Values estimated by a neural network for known or invented materials.

rhombohedral ordered BaTe0.75Se0.25 (R3m, No. 160), Se_{Ba} center by ML-HSE06 (remark: further charges may be stable) -> (+/0) donor level above the valence band 0.52 eV
KWO(P2O7) (P21/c), at 300 K by ML-r2SCAN+U -> lattice thermal conductivity without isotope scattering 0.95 W m⁻¹ K⁻¹